Machine-learning estimates, not calculations

When the TiSi₂(021) [Cmcm]/BeTe(110) [F4̄3m] interface is calculated with estimated r²SCAN+rVV10 (remark: this method failed a lab check: work of separation), the work of separation is 0.67 J/m².
When R-3m Bi(0001) on P-6m2 ZrTe(10-11) is calculated with estimated r²SCAN+rVV10, the work of separation is 1.14 J/m².
When the FeNi(101) [P4/mmm]/RuAl(111) [Pm3̄m] interface is calculated with estimated r²SCAN+rVV10, the work of separation is 4.24 J/m².
When the NdMg₂(111) [Fd3̄m]/OsAl₂(001) [I4/mmm] interface is calculated with estimated r²SCAN+rVV10 (remark: this method failed a lab check: work of separation), the work of separation is 2.57 J/m².
When P4/mmm K2PdCl4(001) on P63mc CdS(11-20) is calculated with estimated r²SCAN+rVV10, the work of separation is 0.31 J/m².
When the Hf₃Te₂(001) [I4/mmm]/Si(100) [Fd3̄m] interface is calculated with estimated r²SCAN+rVV10 (remark: this method failed a lab check: work of separation), the work of separation is 1.36 J/m².
When the Nd(0001) [P6₃/mmc]/Cu₃PSe₄(010) [Pmn2₁] interface is calculated with estimated r²SCAN+rVV10 (remark: this method failed a lab check: work of separation), the work of separation is 2.71 J/m².
We ran estimated r²SCAN+rVV10 on Pnma Pt2Ge3(100) on I4/mmm Rb2HgO2(001) (remark: this method failed a lab check: work of separation) and found that its work of separation is 0.48 J/m².